Estimates for ideal, clean interfaces

## film of hexagonal niobium nitride (10-10) on aluminum antimonide (100)
ML-predicted r²SCAN+rVV10 results
remark: this method failed a lab check: work of separation
ideal work of separation: 1.02 J/m^2